Surrogate-model predictions

* alpha-quartz SiO2, tin on the silicon site next to a V_Si vacancy: estimated HSE06 binding energy (positive if they attract) (between neutral defects) 1.53 eV
* SnO2, Fe interstitial in charge state +1, rutile: ML-predicted r2SCAN migration enthalpy 0.23 eV
* wurtzite AlN (P63mc), Zr occupying one Al site as a nearest neighbour of Ta at a site normally held by Al: ML-HSE06 binding energy for E_F pinned at the valence band's top -1 eV
* 4H-SiC (P63mc), P_C-Pd_C complex: surrogate HSE06 binding energy (positive if they attract) (between neutral defects) 1.58 eV
* rutile TiO2 (P42/mnm), In_Ti-Ta_Ti complex: surrogate HSE06 binding energy with pair and constituents neutral 2.91 eV
* CuAu-I ordered InGaAs2, one Se atom in place of a host As atom immediately neighbouring the Ca_Ga substitutional defect, an ordered alloy: ML-HSE06 pair binding energy (Ca_Ga(-1) + Se_As(+1) → Ca_Ga–Se_As(0)) 0.6 eV
* monoclinic ZrO2, tungsten replacing a zirconium atom next to a potassium atom at an interstitial site: surrogate HSE06 (remark: shallow levels aren't counted) (+1/0) level measured from the valence band maximum 4.5 eV
* GaP (F-43m), Sn migration by the interstitial mechanism, zinc-blende, charge +2: ML-predicted r2SCAN energy barrier for diffusion (excluding formation) 1.35 eV